Properties predicted by machine learning (not simulated directly)

## Ba$_2$CaHfH$_{10}$ (space group Cc, monoclinic)
ML-HSEsol results
formation enthalpy: -0.56 eV atom⁻¹

## MnV$_2$O$_4$ (space group I4$_1$md, tetragonal)
ML-HSE06 results
formation enthalpy: -2.48 eV atom⁻¹

## La$_3$SrTi$_8$ (space group P3m1, trigonal)
ML-r2SCAN results
formation enthalpy: 0.19 eV atom⁻¹

## BaY$_9$HfIr$_5$ (space group P3m1, trigonal)
ML-r2SCAN results
formation enthalpy: -0.64 eV atom⁻¹

## Sn$_2$Bi$_2$Te$_2$S$_3$ (space group P-3m1, trigonal)
ML-HSE06+D3 results
formation enthalpy: -0.36 eV atom⁻¹

## K$_4$GaIrO$_6$ (space group C2, monoclinic)
ML-r2SCAN results
formation enthalpy: -1.57 eV atom⁻¹

## BiGaGe7O18 (space group P42nm)
ML-r2SCAN results
formation enthalpy: -1.70 eV atom⁻¹

## Ba2AgTeO6 (space group Fm-3m)
ML-r2SCAN results
formation enthalpy: -1.85 eV atom⁻¹

## Ba$_2$Sr$_3$MgRh$_2$O$_{10}$ (space group P1, triclinic)
ML-r2SCAN results
formation enthalpy: -2.36 eV atom⁻¹

## TiTaB$_2$ (space group Cmcm, orthorhombic)
ML-r2SCAN results
formation enthalpy: -0.88 eV atom⁻¹

## PaRb₂KS₄ (space group C2/m)
ML-r2SCAN+rVV10 results
formation enthalpy: -1.71 eV atom⁻¹

## La$_4$Ti$_2$In$_2$Cu$_2$Se$_{13}$ (space group P-1, triclinic)
ML-r2SCAN results
formation enthalpy: -1.46 eV atom⁻¹